Surrogate-model predictions

a film of Mn2Au(110) on BaCu2O2(001) was studied in ML-predicted r2SCAN+rVV10 (remark: this method failed a lab check: work of separation), where its work of interfacial separation equals 1.24 J m-2. P-3m1 ZrTe2(0001) on P63/mmc Sm(0001) was studied in ML-predicted r2SCAN+rVV10, where its work of interfacial separation equals 1.62 J m-2. a film of VN(100) on CrB(111) was studied in ML-predicted r2SCAN+rVV10, where its work of interfacial separation equals 2.09 J m-2. I4/mmm VNi3(001) on Pm-3n Mo3Ge(100) was studied in ML-predicted r2SCAN+rVV10, where its work of interfacial separation equals 5 J m-2.